Values estimated by a neural network for known or invented materials (not first-principles results):

ML-hybrid DFT (HSE06) run on HfY3Li3Se8 (#166) finished: estimated bandgap energy = 2.06 eV